Task: estimate the ML-revTPSS result for tetragonal Ca$_2$NiCu$_3$Sn$_4$ [P$\bar{4}$m2, No. 115].
Answer: formation energy per atom -0.33 eV atom⁻¹

Task: estimate the ML-DFT (r2SCAN) result for tetragonal YTaGe$_4$SbPd$_8$ [I4/mmm, No. 139].
Answer: formation energy per atom -0.50 eV atom⁻¹